# Approximate values from a learned model for known or invented materials

Calculations on the scandium indium sulfide ScInS<sub>3</sub> (I4<sub>1</sub>md) with ML-r2SCAN+rVV10 yield an average lattice thermal conductivity κ<sub>L</sub> at room temperature without isotope scattering (Boltzmann transport equation, r2SCAN) of 3.22 W/m-K.

Calculations on Ag<sub>2</sub>ZnGeTe<sub>4</sub> (I-4) (temperature: 300) with ML-r2SCAN+rVV10 yield an average lattice thermal conductivity κ<sub>L</sub> at room temperature without isotope scattering (Boltzmann transport equation, r2SCAN) of 1.22 W/m-K.

With ML-r²SCAN, we obtain for BeMgSi2Ge4 (I-4) (temperature: 300) an average lattice thermal conductivity κ<sub>L</sub> at room temperature without isotope scattering (Boltzmann transport equation, r2SCAN) of 20.3 W/m-K.

With ML-r²SCAN, we obtain for the lithium calcium indium silicide LiCa<sub>2</sub>InSi<sub>2</sub> (Pnma) (T/K = 300) a κ<sub>lat</sub> without phonon-isotope scattering of 3.14 W/m-K.

With ML-r2SCAN+rVV10, we obtain for the silver magnesium gallium telluride AgMg<sub>2</sub>GaTe<sub>4</sub> (Pm) an average lattice thermal conductivity κ<sub>L</sub> at room temperature without isotope scattering (Boltzmann transport equation, r2SCAN) of 1.39 W/m-K.

With ML-r2SCAN+rVV10, we obtain for GeS<sub>2</sub> (Ibam) (T/K = 300) a κ<sub>lat</sub> without phonon-isotope scattering of 7.5 W/m-K.

Calculations on C<sub>10</sub>H<sub>8</sub>N<sub>14</sub>O<sub>10</sub> (P-1) with ML-r²SCAN yield an average lattice thermal conductivity κ<sub>L</sub> at room temperature without isotope scattering (Boltzmann transport equation, r2SCAN) of 1.84 W/m-K.

Calculations on the magnesium cadmium sulfide MgCd<sub>3</sub>S<sub>4</sub> (Pmn2<sub>1</sub>) (temperature: 300) with ML-r2SCAN+rVV10 yield an average lattice thermal conductivity κ<sub>L</sub> at room temperature without isotope scattering (Boltzmann transport equation, r2SCAN) of 6.2 W/m-K.

Calculations on BaAu2TeS4 (Cm) (at 300 K) with ML-r2SCAN+rVV10 yield a κ<sub>lat</sub> without phonon-isotope scattering of 0.93 W/m-K.

Calculations on ZnInGaS4 (I-4) with ML-r2SCAN+rVV10 yield an average lattice thermal conductivity κ<sub>L</sub> at room temperature without isotope scattering (Boltzmann transport equation, r2SCAN) of 10.5 W/m-K.

With ML-r2SCAN+rVV10, we obtain for CsLiAl<sub>4</sub>Si<sub>2</sub>Ge<sub>2</sub>Te<sub>13</sub> (P-1) (T/K = 300) a κ<sub>lat</sub> without phonon-isotope scattering of 0.39 W/m-K.

Calculations on Ca<sub>3</sub>SrMg<sub>2</sub>Si<sub>4</sub>O<sub>14</sub> (Cm) (T/K = 300) with ML-r²SCAN yield a κ<sub>lat</sub> without phonon-isotope scattering of 1.95 W/m-K.